triclinic C$_{22}$H$_{22}$Ag$_{2}$N$_{8}$O$_{6}$S$_{2}$ (P-1) / ML-r2SCAN meta-GGA (remark: without LO-TO splitting) / maximum zone-center phonon frequency (no LO-TO splitting) 3316 cm^-1
orthorhombic Mo$_{5}$ScN$_{8}$ (Pnnm) / ML-r2SCAN meta-GGA (remark: without LO-TO splitting) / maximum zone-center phonon frequency (no LO-TO splitting) 758 cm^-1
triclinic IrU$_{2}$C$_{2}$ (P-1) / ML-r2SCAN meta-GGA (remark: without LO-TO splitting) / maximum zone-center phonon frequency (no LO-TO splitting) 747 cm^-1
Hf3Cu3N (Fd-3m) / ML-r2SCAN meta-GGA (remark: without LO-TO splitting) / maximum zone-center phonon frequency (no LO-TO splitting) 545 cm^-1